Task: estimate the ML-r2SCAN+rVV10 result for Li6MgCuAg2Au6 [P4/mmm].
Answer: predicted band gap 0.00 eV